Estimated by a model fitted to DFT

{"compound": "low quartz (SiO2)", "system": "Li–K defect pair (Li_Si–K_i)", "method": "estimated hybrid DFT (HSE06)", "association energy for neutral defects (energy released on pairing) [eV]": 8.11}
{"compound": "diamond cubic Si", "space_group": "Fd-3m", "system": "Cl on Si's site next to interstitial Na", "method": "ML-predicted hybrid DFT (HSE06)", "association energy for Fermi level in the middle of the gap (energy released on pairing) [eV]": 0.34}
{"compound": "InGaZnO4", "space_group": "No. 10", "system": "Sb–vacancy defect pair (Sb_Zn–V_Ga), ordered mixed crystal", "method": "estimated hybrid DFT (HSE06)", "association energy for Sb_Zn••• + V_Ga× -> (Sb_Zn–V_Ga)••• (energy released on pairing) [eV]": 0.4}
{"compound": "HfZrO4", "space_group": "No. 7", "system": "Sc–vacancy defect pair (Sc_Zr–V_O), ordered mixed crystal", "method": "ML-hybrid DFT (HSE06)", "association energy for Sc_Zr′ + V_O′′ -> (Sc_Zr–V_O)′′′ (energy released on pairing) [eV]": -0.29}
{"compound": "4H-SiC", "space_group": "No. 186", "system": "Sc–Zn defect pair (Sc_Si–Zn_Si)", "method": "estimated hybrid DFT (HSE06)", "association energy for Sc_Si× + Zn_Si× -> (Sc_Si–Zn_Si)× (energy released on pairing) [eV]": 0.36}
{"compound": "anatase TiO2", "space_group": "No. 141", "system": "Ag–Cu defect pair (Ag_Ti–Cu_i)", "method": "estimated hybrid DFT (HSE06)", "association energy for Fermi level at the conduction band minimum (energy released on pairing) [eV]": 0.65}
{"compound": "theta-Al2O3", "system": "Cd–Re defect pair (Cd_Al–Re_Al)", "method": "ML-estimated hybrid DFT (HSE06)", "association energy for Fermi level at the conduction band minimum (energy released on pairing) [eV]": -0.33}
{"compound": "hafnon (HfSiO4)", "system": "Cd–Nb defect pair (Cd_Si–Nb_Si)", "method": "estimated hybrid DFT (HSE06)", "association energy for neutral defects (energy released on pairing) [eV]": 3.98}
{"compound": "monoclinic HfO2", "space_group": "No. 14", "system": "W–Na defect pair (W_Hf–Na_i)", "method": "estimated hybrid DFT (HSE06)", "association energy for W_Hf× + Na_i• -> (W_Hf–Na_i)• (energy released on pairing) [eV]": 0.15}
{"compound": "A-type La2O3", "system": "Cu–Hf defect pair (Cu_La–Hf_La)", "method": "ML-estimated hybrid DFT (HSE06)", "association energy for Cu_La′′ + Hf_La• -> (Cu_La–Hf_La)′ (energy released on pairing) [eV]": 0.59}
{"compound": "diamond-cubic Ge", "space_group": "Fd-3m", "system": "C on Ge's site next to Sb on Ge's site", "method": "ML-predicted hybrid DFT (HSE06)", "association energy for C_Ge× + Sb_Ge• -> (C_Ge–Sb_Ge)• (energy released on pairing) [eV]": -0.05}
{"compound": "wurtzite AlN", "system": "Cd–Mg defect pair (Cd_Al–Mg_Al)", "method": "ML-predicted hybrid DFT (HSE06)", "association energy for Cd_Al′ + Mg_Al′ -> (Cd_Al–Mg_Al)′′ (energy released on pairing) [eV]": -0.6}
{"compound": "alpha-GaN", "system": "Li–Mo defect pair (Li_Ga–Mo_Ga)", "method": "surrogate hybrid DFT (HSE06)", "association energy for Fermi level at the valence band maximum (energy released on pairing) [eV]": 1.13}
{"compound": "zinc-blende InP", "space_group": "F-43m", "system": "As on In's site next to Mg on In's site", "method": "estimated hybrid DFT (HSE06)", "association energy for Fermi level in the middle of the gap (energy released on pairing) [eV]": 0.55}
{"compound": "2H-WSe2", "space_group": "P63/mmc", "system": "Ga on Se's site next to Re on W's site", "method": "surrogate hybrid DFT (HSE06)", "association energy for neutral defects (energy released on pairing) [eV]": 1.41}
{"compound": "cubic GaAs", "system": "B–K defect pair (B_Ga–K_i)", "method": "estimated hybrid DFT (HSE06)", "association energy for Fermi level at the conduction band minimum (energy released on pairing) [eV]": -0.06}
{"compound": "hexagonal BN", "system": "Sn–H defect pair (Sn_B–H_i)", "method": "estimated hybrid DFT (HSE06)", "association energy for Sn_B• + H_i′ -> (Sn_B–H_i)× (energy released on pairing) [eV]": 3.03}
{"compound": "zinc-blende AlAs", "space_group": "F-43m", "system": "Ti on Al's site next to Zr on Al's site", "method": "surrogate hybrid DFT (HSE06)", "association energy for Ti_Al• + Zr_Al• -> (Ti_Al–Zr_Al)•• (energy released on pairing) [eV]": -0.21}
{"compound": "alpha-BeO", "system": "Y–K defect pair (Y_Be–K_i)", "method": "ML-hybrid DFT (HSE06)", "association energy for neutral defects (energy released on pairing) [eV]": 2.89}
{"compound": "c-In2O3", "system": "S–vacancy defect pair (S_O–V_O)", "method": "ML-predicted hybrid DFT (HSE06)", "association energy for S_O•••••• + V_O•• -> (S_O–V_O)•••••••• (energy released on pairing) [eV]": -2.74}
{"compound": "CuAu-I ordered InGaAs2", "system": "Sn–Y defect pair (Sn_In–Y_Ga), ordered mixed crystal", "method": "estimated hybrid DFT (HSE06)", "association energy for Fermi level at the conduction band minimum (energy released on pairing) [eV]": 0.02}
{"compound": "rutile GeO2", "system": "Ti–vacancy defect pair (Ti_Ge–V_O)", "method": "ML-estimated hybrid DFT (HSE06)", "association energy for Ti_Ge× + V_O•• -> (Ti_Ge–V_O)•• (energy released on pairing) [eV]": 0.03}
{"compound": "ZrSiO4", "space_group": "No. 141", "system": "Mg–Ni defect pair (Mg_Si–Ni_Zr)", "method": "ML-hybrid DFT (HSE06)", "association energy for Mg_Si′ + Ni_Zr× -> (Mg_Si–Ni_Zr)′ (energy released on pairing) [eV]": 1.34}
{"compound": "monoclinic ZrO2", "space_group": "P21/c", "system": "Ta on Zr's site next to interstitial Cl", "method": "ML-hybrid DFT (HSE06)", "association energy for Fermi level at the host's own trapped hole's level (energy released on pairing) [eV]": -0.31}
{"compound": "wurtzite ZnO", "space_group": "P63mc", "system": "I on O's site next to interstitial H", "method": "ML-predicted hybrid DFT (HSE06)", "association energy for neutral defects (energy released on pairing) [eV]": -0.43}
{"compound": "rhombohedral LaAlO3", "space_group": "R-3c", "system": "As on O's site next to Mg on Al's site", "method": "ML-predicted hybrid DFT (HSE06)", "association energy for Fermi level in the middle of the gap (energy released on pairing) [eV]": -0.09}
{"compound": "CaF2", "space_group": "Fm-3m", "system": "As on F's site next to interstitial F", "method": "estimated hybrid DFT (HSE06)", "association energy for As_F′′ + F_i′ -> (As_F–F_i)′′′ (energy released on pairing) [eV]": -0.21}
{"compound": "β-Si3N4", "space_group": "P63/m", "system": "Ge on Si's site next to interstitial Mn", "method": "estimated hybrid DFT (HSE06)", "association energy for neutral defects (energy released on pairing) [eV]": 0.33}
{"compound": "2H-WS2", "space_group": "No. 194", "system": "C–Fe defect pair (C_W–Fe_i)", "method": "ML-estimated hybrid DFT (HSE06)", "association energy for C_W′′ + Fe_i• -> (C_W–Fe_i)′ (energy released on pairing) [eV]": 1.91}
{"compound": "ceria (CeO2)", "system": "Be–P defect pair (Be_Ce–P_O)", "method": "ML-hybrid DFT (HSE06)", "association energy for Fermi level in the middle of the gap (energy released on pairing) [eV]": 4.25}
{"compound": "bixbyite Sc2O3", "system": "Ni–Ni defect pair (Ni_i–Ni_i)", "method": "ML-estimated hybrid DFT (HSE06)", "association energy for Ni_i• + Ni_i•• -> (Ni_i–Ni_i)••• (energy released on pairing) [eV]": -0.38}
{"compound": "cubic Y2O3", "space_group": "No. 206", "system": "B–Hf defect pair (B_Y–Hf_Y)", "method": "ML-predicted hybrid DFT (HSE06)", "association energy for Fermi level at the conduction band minimum (energy released on pairing) [eV]": 0.45}